Estimates, from a fitted model

# ML-estimated refraction index; ML-estimated characteristic Debye temperature [kelvins]; ML-estimated melting temperature [K]; ML-estimated polycrystalline bulk modulus [GPa]; ML-estimated shear modulus G [GPa]
Li$_{7}$Cl$_{3}$Se$_{2}$: 1.89 378 1055 33.8 23.5
HfWO$_{4}$: 2.33 442 2149 226 97
Rb$_{3}$K$_{3}$Al$_{2}$F$_{12}$: 1.37 319 1159 38.1 19.2
LiBi$_{3}$O$_{5}$: 2.36 225 1104 44.4 25.0
ZnH$_{6}$C$_{0.1}$N$_{1.9}$Cl$_{2}$: 1.62 302 529 20.6 10.7
BH$_{4}$MnF$_{3}$: 1.43 346 523 25.2 13.1
Mg$_{5}$Bi$_{3}$: 4.19 175 1033 38.1 13.9
RbFeNbHO$_{5}$: 1.98 350 1203 61 31.1
Ca$_{3}$Si$_{3}$Sn$_{2}$Te$_{9}$S$_{4}$: 3.05 188 1035 29.1 14.3
Cl$_{2}$O$_{2}$S: 1.60 172 233 8.0 4.59
(SeH$_{4}$)$_{2}$PbBr$_{6}$: 1.97 135 413 12.4 5.0
CaH2NClO3: 1.61 311 677 27.8 12.4
Rb2Co2Te3O12 (space group P213): 1.82 320 1268 68 33.4
LiNiF$_{3}$: 1.50 522 1261 83 45.2
Sr$_{3}$Rh$_{2}$H$_{12}$S$_{12}$: 2.16 264 842 28.7 14.0
Li$_{2}$BaMnF$_{6}$: 1.48 383 1084 62 31.5
RbAuS$_{2}$: 2.38 144 879 19.4 9.2
NaNiH4Cl3O2: 1.62 304 618 24.7 13.0
LiFePHS5: 2.24 278 823 27.0 14.6
Ti0.91Y0.09O1.893: 2.47 627 1908 183 77
Pr$_{2}$In$_{2}$Ga$_{2}$O$_{9}$: 1.99 432 2009 154 62
ErScO3: 2.07 512 2398 177 91
Tl$_{1.97}$Cs$_{0.03}$KMoF$_{6}$: 1.65 199 915 38.6 14.9
GdIO: 2.17 199 1767 38.1 23.6
K$_{2}$ZrTe$_{3}$O$_{12}$: 1.84 362 1340 71 40.1
CdH4Br3N: 1.80 169 541 15.4 7.6
Cs$_{4}$La$_{2}$O$_{5}$: 1.89 189 1315 38.0 15.6
TeSeO6: 1.90 365 806 41.5 39.7
ScH3: 2.74 708 1218 89 59
Cd(NH$_{3}$)$_{2}$Br$_{2}$: 1.74 226 611 20.8 10.4
magnesium germanium phosphide (MgGeP$_{2}$): 2.95 400 1318 71 32.9
MoO$_{8}$PV: 2.07 421 965 43.8 36.5